None of the values below was calculated or measured; each is a machine-learned estimate of what the named method would yield. Some random noise has been added.

Note that the estimated r2SCAN relaxed adhesion energy (work per area to split the interface, minimized over which surface keeps the impurity) for the Ag(001)/Ta-ended Ta2AlC(0001) (211 MAX structure) interface with 4.1 atoms of Mn per square nanometre (remark: not checked against measurements) is about 2.61 J/m².
For a film of Nb(110) on TiO2-ended cubic perovskite-type BaTiO3(001) with Cr at 12.6 atoms per nm² at the interface (remark: this method failed a lab check: a work of adhesion's change between two substrates), the estimated r2SCAN+rVV10 relaxed interfacial work of separation is 3.0 J/m².
For the nearest-neighbour configuration of the V_Ge defect and the Zn_Ge substitutional defect in rutile GeO2, estimated HSE06 gives the defect binding energy (pair and separate parts all uncharged, positive means bound) as about -0.1 eV.
In estimated r2SCAN, the segregation energy (best interface site versus semiconductor bulk, negative values favour pile-up) associated with the Ga_Si substitutional defect at the interface that Si(111) forms with PdGe (remark: an idealized interface) is -0.93 eV.
For the complex binding energy (sum of the two neutral formation energies minus that of the neutral pair) of As occupying one W site immediately neighbouring Ag on the W sublattice in bulk 2H-WS2, estimated HSE06 yields 0.67 eV.
Entry for a complex of Ga occupying one Si site and a single Al interstitial at nearest-neighbour separation in Si2N2O (Cmc21): estimated HSE06 binding energy (cost of moving the two defects far apart, all species neutral) = about 6.0 eV.
If estimated r2SCAN is used for an interface holding 5.4e14 atoms/cm² of H between Ni(111) and RuO2(100) (rutile structure) (remark: not checked against measurements), the resulting relaxed separation work is 1.7 J/m².
The estimated HSE06 value of the binding energy for the nearest-neighbour configuration of the Sb_La substitutional defect and a single H atom replacing O in La2O3 (remark: all defects neutral) is 3.57 eV.
According to estimated r2SCAN, the dopant segregation energy (best interface site relative to the semiconductor interior, negative if the interface is preferred) for one Ga atom in place of a host Ge atom at the junction of LaRh2 (relaxed from COD 1539384) and Ge(110) (remark: an idealized interface) equals -0.5 eV.
For reference, the estimated r2SCAN+rVV10 relaxed separation work (lower of the values for leaving the impurity on the film or on the substrate) for the interface between Os(0001) and delafossite-type PtCoO2(01-12) containing S at 1/4 monolayer coverage (remark: this method has passed no lab check, and failed one on pairs that react) is 0.8 J/m².
At the estimated HSE06 level, the binding energy (drop in energy from two distant neutral defects to one neutral pair) for one Au atom in an interstitial position with substitutional Be on the B site as its nearest neighbour in BN (P63/mmc) is 2.6 eV.
For reference, the estimated r2SCAN segregation energy (final minus initial energy as the dopant leaves the semiconductor interior for the best interface site) for an interface between V5Si3 and SiGe(110) containing one P atom in place of a host Si atom (remark: an idealized interface) is -1.2 eV.
Property: incremental binding energy (separate cluster and interstitial minus the combined complex, all neutral); system: the complex formed when one S atom in an interstitial position joins the C3V cluster in Si; estimated HSE06 value: about 4.4 eV.
The table lists the estimated r2SCAN dopant segregation energy (best interface site relative to the semiconductor interior, negative if the interface is preferred) for an interstitial vanadium atom located at the Si(001)/CuAl boundary (remark: an idealized interface) as -1.7 eV.
The estimated r2SCAN interface segregation energy (lowest-energy interface site minus semiconductor bulk site) for interstitial Hf at the interface that Si(110) forms with Ti (remark: an idealized interface) is -2.77 eV.
Applied to one Ta atom in an interstitial position at the plane of contact between VSi2 (CrSi2 type) and Ge(111) (remark: an idealized interface), estimated r2SCAN gives the segregation energy (minimum dopant energy over interface sites minus its energy within the semiconductor) as -3.7 eV.
Note that the estimated HSE06 neutral binding energy (referenced to the two isolated neutral defects, positive if pairing is favoured) for the Ti-on-Ca substitution and one Sr atom in place of a host Ca atom side by side in CaF2 is about 1.47 eV.
The predicted interfacial dopant segregation energy for substitutional In at the plane of contact between Re (hcp) and SiGe(110) (remark: an idealized interface), using estimated r2SCAN, is -1.0 eV.
